Estimates, from a fitted model

For each compound: ML-estimated atomic volume Ω [Å³]; ML-estimated formation enthalpy [eV/atom]; ML-estimated shear modulus [GPa]; ML-estimated Youngs modulus [GPa]; ML-estimated highest optical phonon frequency [meV]
BaEuFe2O5: 13.18 -2.49 64 166 80.6
CaHgGeS4: 23.4 -0.95 19.5 51 51.8
KRbSi4O9: 13.74 -3.00 43.6 107 146
SrMnV8H3C5O2: 10.26 -0.85 101 244 142
Ca2FeAu4: 20.4 -0.48 26.8 74 27.3
Sc2CrP2Rh5: 14.38 -0.96 84 222 47.3
HfMg3: 22.0 0.01 33.1 81 31.4
Ba2H9C5Br4NO2: 15.28 -0.86 8.0 20.3 400